Properties predicted by machine learning for possibly hypothetical materials.

PdSn₄ on InGaP₂(001) by ML-r2SCAN → interface energy per unit area 0.57 J/m²